{"compound": "Bi1 Pd1 Te1", "space_group": "P2_1/c, monoclinic", "method": "ML-r²SCAN+rVV10", "interband ε2 (0.5 eV)": 47}
{"compound": "Fe1 Ni1 Sb1", "space_group": "P4/nmm, tetragonal", "method": "ML-r2SCAN", "interband ε2 (0.5 eV)": 44.2}
{"compound": "Cu2 Pd1 Rh1 Sc4", "space_group": "Imm2, orthorhombic", "method": "ML-r2SCAN", "interband ε2 (0.5 eV)": 78}
{"compound": "Ca2 Cu2 Mg3 Ta1", "space_group": "Cm, monoclinic", "method": "ML-r2SCAN", "interband ε2 (0.5 eV)": 81}
{"compound": "Rh3 Ti2 Zn1", "space_group": "Cmmm, orthorhombic", "method": "ML-r2SCAN", "interband ε2 (0.5 eV)": 52}
{"compound": "Au1 Ba2 Sn1", "space_group": "P2_1/m, monoclinic", "method": "ML-r2SCAN", "interband ε2 (0.5 eV)": 15.5}
{"compound": "V2NbW", "space_group": "Fm-3m", "method": "ML-r2SCAN", "interband ε2 (0.5 eV)": 43.2}
{"compound": "Ga4 Sb1", "space_group": "I4/mmm, tetragonal", "method": "ML-r2SCAN", "interband ε2 (0.5 eV)": 104}
{"compound": "Ba2Pd3CuSb4", "space_group": "P1", "method": "ML-r2SCAN", "interband ε2 (0.5 eV)": 65}
{"compound": "Ga1 P1 Zn1", "space_group": "R-3m, rhombohedral", "method": "ML-r2SCAN", "interband ε2 (0.5 eV)": 1.22}
{"compound": "Ge1 Pt6 Sn1 Sr2", "space_group": "C2/m, monoclinic", "method": "ML-r2SCAN", "interband ε2 (0.5 eV)": 46}
{"compound": "B1 Ba1 Bi2", "space_group": "Cmcm, orthorhombic", "method": "ML-r²SCAN+rVV10", "interband ε2 (0.5 eV)": 18.1}